- orthorhombic Ag2BiAlS4 (Pmn21, No. 31): ML-r²SCAN predicted band gap 1.5 eV
- tetragonal VRh9Pt2 (P4/mmm, No. 123): ML-r²SCAN predicted band gap 0.0 eV
- cubic Fr2PCl7 (Fm-3m, No. 225): ML-r²SCAN+rVV10 predicted band gap 1.3 eV
- BaSr4Sn3O11 (I4mm): ML-r²SCAN predicted band gap 2.6 eV
- orthorhombic ruthenium trioxide (Imm2, No. 44): ML-r²SCAN predicted band gap 0.0 eV
- tetragonal Zr2MoRh (P4/mmm, No. 123): ML-r²SCAN predicted band gap 0.0 eV
- monoclinic RbRh3S5 (C2/m, No. 12): ML-r²SCAN predicted band gap 0.6 eV
- tetragonal InGaTeSe4 (I-42m, No. 121): ML-vdW-DF3-opt2 predicted band gap 1.0 eV